Surrogate-model predictions

formula  space group  system  functional  association energy for W_Hf(-3) + Ni_i(0) → W_Hf–Ni_i(-3) [eV]
polar orthorhombic HfO2  Pca21  Ni interstitial and the W_Hf substitutional defect on neighbouring sites  ML-HSE06  1.24